Machine-learning estimates, not calculations

a PtGe2 (110)/MgAl2O4 (100) stack was studied in surrogate r2SCAN+rVV10 (remark: this method failed a lab check: work of separation), where its work of separation equals 1.01 J/m².
a ZrH2 (112)/Mg2Sn (111) stack was studied in surrogate r2SCAN+rVV10 (remark: this method failed a lab check: work of separation), where its work of separation equals 1.51 J/m².
Within surrogate r2SCAN+rVV10, a hexagonal NbN (10-10)/PdP2O6 (010) stack (remark: this method failed a lab check: work of separation) is found to have a work of separation of 0.92 J/m².
a SrHg (110)/Ni3N (0001) stack was studied in surrogate r2SCAN+rVV10, where its work of separation equals 2.63 J/m².